| Formula | Space group | Functional | Result |
|---|---|---|---|
| Ti2Nb2O9 | Pmmn, No. 59 | ML-HSE06 hybrid DFT | optical dielectric constant 4.62 |
| Ga2GeTe | I-42d, No. 122 | ML-r2SCAN meta-GGA | electronic dielectric permittivity εel (r2SCAN meta-GGA) 13.9 |